Machine-learning estimates, not calculations

formula & functional & remark & W_sep [J m⁻²] \\
\hline
Pd(111) (Fm-3m)/Mo(111) (Im-3m) interface & estimated r²SCAN+rVV10 & - & 4.6 \\
RbGeI3(100) (Pm-3m)/TiPtGe(100) (F-43m) interface & estimated r²SCAN+rVV10 & - & 1.2 \\
CaIr2P2(10-10) (P3_221)/CaH2(100) (Pnma) interface & estimated r²SCAN+rVV10 & - & 1.5 \\
Ti5Se4(110) (I4/m)/ZrTe2(0001) (P-3m1) interface & estimated r²SCAN+rVV10 & - & 0.5 \\
Pm-3m BaMoO3(100) on P42/mnm RuO2(110) & estimated r²SCAN+rVV10 & - & 2.2 \\
TaS2(0001) (P6_3/mmc)/Mg2Si(111) (Fm-3m) interface & estimated r²SCAN+rVV10 & this method failed a lab check: work of separation & 1.2 \\
Ti2GaC(0001) (P6_3/mmc)/OsP2(010) (Pnnm) interface & estimated r²SCAN+rVV10 & this method failed a lab check: work of separation & 5.6 \\
Im-3m Ta(110) on P-3m1 SrZn2As2(0001) & estimated r²SCAN+rVV10 & this method failed a lab check: work of separation & 2.4 \\
PbI2(0001) (P6_3mc) [4H polytype]/Tb2O2Te(101) (I4/mmm) interface & estimated r²SCAN+rVV10 & - & 0.3 \\
P6/mmm TaB2(0001) on P4/nmm TaMoN(001) & estimated r²SCAN+rVV10 & - & 3 \\
Au(111)–LaGaO3(120) (orthorhombic perovskite structure) interface & estimated r²SCAN+rVV10 & this method failed a lab check: a work of adhesion's change between two substrates & 0.9 \\
ZrTe2(0001) (P-3m1)/Ga2AsP(100) (P-4m2) [zincblende (110)] interface & estimated r²SCAN+rVV10 & this method failed a lab check: work of separation & 0.3 \\